We used a machine-learned model to estimate what the named method would give for every value below; these are not calculations or measurements. Some random noise has been added.

With exchange and correlation described by ML-estimated r2SCAN, the best-site segregation energy for an extra Au atom between lattice sites placed at the Y0.6B0.4O1.5-on-Si(001) interface (remark: an idealized interface; a learned potential made the glass) is about -1.1 eV.
According to ML-estimated r2SCAN, the interfacial dopant segregation energy for interstitial Mn sitting between the YNi film and the Ge(110) surface (remark: an idealized interface) equals -2.7 eV.
With the ML-estimated r2SCAN functional, the segregation energy (final minus initial energy as the dopant leaves the semiconductor interior for the best interface site) for Mo on Si(111) with an interstitial vanadium atom at the interface (remark: an idealized interface) works out to about -2.5 eV.
Next is S substituting for Si at the plane of contact between SrGe and Si(110) (remark: an idealized interface), where ML-estimated r2SCAN puts the interfacial segregation energy (energy at the preferred interface site, taking the semiconductor interior as zero) at -2.9 eV.
The ML-estimated r2SCAN functional places the solute segregation energy (energy with the dopant at its preferred interface site less that with it in the semiconductor) for a substitutional Sb atom at the junction of Mg and Ge(001) (remark: an idealized interface) at -1.5 eV.
Q: What is the ML-estimated r2SCAN interface segregation energy (referenced to the dopant inside the semiconductor, negative if the best interface site attracts it) for an interstitial Cr atom at the buried interface of Ni3Sn4-covered Si(001) (remark: an idealized interface)? A: -1.8 eV.
For the segregation energy per dopant atom of S on the Si sublattice at the interface of LaSn3 on Si(110) (remark: an idealized interface), ML-estimated r2SCAN yields about -3.39 eV.
Result for the S_Si substitutional defect at the junction of WSi2 and SiGe(001) (remark: an idealized interface), ML-estimated r2SCAN level, dopant segregation energy: about -2.4 eV.
The entry for the Cr interstitial at the interface that SiGe(001) forms with Pt3Si (cementite type) (remark: an idealized interface) records the ML-estimated r2SCAN segregation energy (final minus initial energy as the dopant leaves the semiconductor interior for the best interface site) as about -2.09 eV.
If you need the segregation energy (final minus initial energy as the dopant leaves the semiconductor interior for the best interface site) for interstitial Mo at an interface site in the HfGe (FeB type)/Si(110) stack (remark: an idealized interface), ML-estimated r2SCAN gives about -2.8 eV.
The table lists the ML-estimated r2SCAN bulk-to-interface transfer energy (dopant energy at the best interface site minus that in the semiconductor) for a single C interstitial at the V3Si/Ge(001) interface (remark: an idealized interface) as -3.4 eV.
In ML-estimated r2SCAN, the segregation energy (dopant energy at the best interface site minus that inside the semiconductor) associated with interstitial S in the interfacial region of Dy2O3/SiGe(001) (remark: an idealized interface; a learned potential made the glass) is about -2.6 eV.
In the case of one Al atom in an interstitial position located at the Si(001)/YSe (relaxed from COD 1538958) boundary (remark: an idealized interface), the solute segregation energy (energy with the dopant at its preferred interface site less that with it in the semiconductor) from ML-estimated r2SCAN is about -2.25 eV.
Next is a substitutional B atom at the interface between MnSi and SiGe(001) (remark: an idealized interface), where ML-estimated r2SCAN puts the segregation energy (energy change on moving the dopant from inside the semiconductor to its most stable interface site) at -1.3 eV.
Property: best-site segregation energy; system: B occupying one Si site at the boundary between Si(001) and a film of Ni3Ge (remark: an idealized interface); ML-estimated r2SCAN value: -1.4 eV.
The ML-estimated r2SCAN functional places the best-site segregation energy (interface minus semiconductor interior) for one S atom in place of a host Si atom at the plane of contact between CuS2 and Si(110) (remark: an idealized interface) at about -1.1 eV.
The ML-estimated r2SCAN segregation energy (best interface site versus semiconductor bulk, negative values favour pile-up) for a single C atom replacing Si at the plane of contact between Zr5Ge3 and SiGe(110) (remark: an idealized interface) is about -1.90 eV.
As for Se occupying one Si site at the interface of TiAl on Si(001) (remark: an idealized interface), the best-site segregation energy (interface minus semiconductor interior) with ML-estimated r2SCAN comes out at about -1.6 eV.
